# Values estimated by a neural network for known or invented materials

According to ML-DFT-r2SCAN, BiZnAlS4 (space group Imma) has a Debye temperature from the first moment of the phonon density of states of 386 K.
According to ML-DFT-r2SCAN, Ta3Si4 (space group Immm) has a Debye temperature from the first moment of the phonon density of states of 478 K.
At the ML-DFT-r2SCAN level, TaAl2 (space group Fd-3m) shows a Debye temperature from the first moment of the phonon density of states of 474 K.
At the ML-r2SCAN+U level, SrZnCdF6 (space group P312) shows a Debye temperature from the first moment of the phonon density of states of 430 K.
According to ML-DFT-r2SCAN, CaNiGa4 (space group Cmcm) has a Debye temperature from the first moment of the phonon density of states of 288 K.
At the ML-DFT-r2SCAN level, CsRbSrF8 (space group I422) shows a Debye temperature from the first moment of the phonon density of states of 360 K.
At the ML-r2SCAN+rVV10 level, C10Ag8CoN6O4S2 (space group P-1) shows a Debye temperature from the first moment of the phonon density of states of 928 K.
At the ML-DFT-r2SCAN level, Au3Ag7 (space group Im-3m) shows a Debye temperature from the first moment of the phonon density of states of 186 K.